| Compound | Symmetry | Case | Theory | Heat of solution ΔH_sol from the pure element [eV] |
|---|---|---|---|---|
| Mn (manganese) | I-43m | dilute Cu dopant | ML-DFT (r2SCAN) | -0.11 |
| beta-calcium | - | dilute Cr dopant | ML-DFT (r2SCAN) | 1.02 |
| bcc tantalum | - | dilute Rh dopant | ML-DFT (r2SCAN) | -1.49 |
| Cu (copper) | Fm-3m | dilute Si dopant | ML-DFT (r2SCAN) | -0.22 |
| As (arsenic) | R-3m | dilute La dopant | ML-r²SCAN+rVV10 | -1.12 |
| Hf (hafnium) | P63/mmc | dilute Sb dopant | ML-DFT (r2SCAN) | -0.86 |
| face-centered cubic palladium | - | dilute Si dopant | ML-DFT (r2SCAN) | -1.83 |
| Rh | Fm-3m | dilute Te solute | ML-DFT (r2SCAN) | 0.37 |